Estimated by a model fitted to DFT

{"formula": "AuSn (0001) [P6_3/mmc] covered by BaPd (010) [Cmcm]", "xc": "surrogate r2SCAN+rVV10", "work of separation [J/m²]": 2.08}
{"formula": "Zr(0001) on ZrN(001) (rock salt structure)", "xc": "surrogate r2SCAN+rVV10", "remark": "this method has passed no lab check, and failed one on pairs that react", "work of separation [J/m²]": 2.98}
{"formula": "CaAg (001) [Cmcm] covered by Sr2Nb5O9 (001) [P4/mmm]", "xc": "surrogate r2SCAN+rVV10", "work of separation [J/m²]": 1.57}
{"formula": "TaSb2 (001) [C2/m] covered by Hf2Ge (112) [I4/mcm]", "xc": "surrogate r2SCAN+rVV10", "work of separation [J/m²]": 3.44}
{"formula": "Tc (10-10) [P6_3/mmc] covered by Pt2Ge3 (100) [Pnma]", "xc": "surrogate r2SCAN+rVV10", "work of separation [J/m²]": 3.47}
{"formula": "HoAs (100) [Fm-3m] covered by YPt2 (100) [Fd-3m]", "xc": "surrogate r2SCAN+rVV10", "work of separation [J/m²]": 1.97}